Approximate values from a learned model.

N2ScY [No. 26], N(i) by ML-HSE06 (remark: further charges may be stable) → ε(0/+1) − Ev 0.70 eV
CoHf4(010) [No. 63] by ML-r²SCAN → surface energy σ 1.80 J m-2
Ga(010)/BeAl2O4(101) (olivine structure) by ML-r2SCAN+rVV10 with HSE06 band edges → Schottky barrier height for electrons 4.23 eV
Ga4SnTe7 [No. 7], Rh(Ga), at the allowed chemical potentials that minimize its formation energy by ML-r2SCAN with HSE06 band edges (remark: further charges may be stable) → formation energy ΔEf with the Fermi level at the center of the bandgap 1.64 eV